Al0.57Ta0.19Hf0.2Y0.04O1.559N0.154 glass by ML-r2SCAN+rVV10 (remark: a learned potential made the glass) → formation energy -3.13 eV per atom
60HfO2-22TeO2-18TiO2 glass (mol%) by ML-r2SCAN+rVV10 (remark: a learned potential made the glass) → formation energy -3.07 eV per atom
C61Fe39 glass (2.482 g/cc) by ML-r2SCAN+rVV10 (remark: a learned potential made the glass) → formation energy 0.56 eV per atom
91.3SiO2-4.9B2O3-3.8Al2O3 glass (mol%) by ML-r2SCAN+rVV10 (remark: a learned potential made the glass) → formation energy -2.94 eV per atom
amorphous B71H29 at 1.885 g/cm³ by ML-r2SCAN+rVV10 (remark: a learned potential made the glass) → formation energy 0.11 eV per atom
As26Ta35Te39 glass by ML-r2SCAN+rVV10 (remark: a learned potential made the glass) → formation energy -0.24 eV per atom
56.2ZrO2-39.6HfO2-4.2P2O5 glass (mol%) by ML-r2SCAN+rVV10 (remark: a learned potential made the glass) → formation energy -3.59 eV per atom
amorphous Al15In63Sb18S4 by ML-r2SCAN+rVV10 (remark: a learned potential made the glass) → formation energy -0.03 eV per atom
77.6SiO2-20.4MgO-2La2O3 glass (mol%) by ML-r2SCAN+rVV10 (remark: a learned potential made the glass) → formation energy -3.00 eV per atom
64.6SnO2-31.2ZrO2-4.2In2O3 glass (mol%) by ML-r2SCAN+rVV10 (remark: a learned potential made the glass) → formation energy -2.32 eV per atom
amorphous Co61Al18Mg14Si7 oxide by ML-r2SCAN+rVV10 (remark: a learned potential made the glass) → formation energy -2.27 eV per atom
66.7P2O5-33.3HfO2 glass (mol%) by ML-r2SCAN+rVV10 (remark: a learned potential made the glass) → formation energy -2.58 eV per atom
Ta75Mn16Te9 glass by ML-r2SCAN (remark: a learned potential made the glass) → formation energy 0.14 eV per atom
amorphous Zr94Te6 oxynitride with 26% N by ML-r2SCAN+rVV10 (remark: a learned potential made the glass) → formation energy -3.00 eV per atom
amorphous Sn31Se33S36 by ML-r2SCAN+rVV10 (remark: a learned potential made the glass) → formation energy -0.26 eV per atom
51.4ZrO2-25.7HfO2-11.7Y2O3-11.2TiO2 glass (mol%) by ML-r2SCAN+rVV10 (remark: a learned potential made the glass) → formation energy -3.71 eV per atom
Sb18Mg23Te59 glass by ML-r2SCAN+rVV10 (remark: a learned potential made the glass) → formation energy -0.36 eV per atom
37.7Bi2O3-46.2ZrO2-16.2Ta2O5 glass (mol%) by ML-r2SCAN+rVV10 (remark: a learned potential made the glass) → formation energy -2.50 eV per atom
Bi0.53Zr0.36Si0.11O0.694N0.694 glass by ML-r2SCAN+rVV10 (remark: a learned potential made the glass) → formation energy -1.68 eV per atom
amorphous Ge6S84Te10 by ML-r2SCAN+rVV10 (remark: a learned potential made the glass) → formation energy 0.05 eV per atom
Al0.59Sr0.23B0.18O0.594N0.527 glass by ML-r2SCAN+rVV10 (remark: a learned potential made the glass) → formation energy -2.23 eV per atom
35.1Al2O3-64.9CaO glass (mol%) by ML-r2SCAN+rVV10 (remark: a learned potential made the glass) → formation energy -3.27 eV per atom
78.4SnO2-12.9Ga2O3-4.1In2O3-4.7ZnO glass (mol%) by ML-r2SCAN+rVV10 (remark: a learned potential made the glass) → formation energy -1.79 eV per atom
In16Sb11Te73 glass by ML-r2SCAN+rVV10 (remark: a learned potential made the glass) → formation energy -0.09 eV per atom
56HfO2-19La2O3-25ZrO2 glass (mol%) by ML-r2SCAN+rVV10 (remark: a learned potential made the glass) → formation energy -3.76 eV per atom
91.3SiO2-8.7Sc2O3 glass (mol%) by ML-r2SCAN+rVV10 (remark: a learned potential made the glass) → formation energy -3.06 eV per atom
61.3In2O3-38.7HfO2 glass (mol%) by ML-r2SCAN+rVV10 (remark: a learned potential made the glass) → formation energy -2.30 eV per atom
amorphous Hf50Y21Zr20Si9 oxide by ML-r2SCAN+rVV10 (remark: a learned potential made the glass) → formation energy -3.70 eV per atom
glassy W61B39 (3.028 g/cc) by ML-r2SCAN+rVV10 (remark: a learned potential made the glass) → formation energy 0.36 eV per atom
68.9ZnO-11.1Ga2O3-11.1SiO2-8.9WO3 glass (mol%) by ML-r2SCAN+rVV10 (remark: a learned potential made the glass) → formation energy -1.94 eV per atom
amorphous Ge18P10S24Te48 by ML-r2SCAN+rVV10 (remark: a learned potential made the glass) → formation energy -0.01 eV per atom
64WO3-21SiO2-15HfO2 glass (mol%) by ML-r2SCAN+rVV10 (remark: a learned potential made the glass) → formation energy -2.54 eV per atom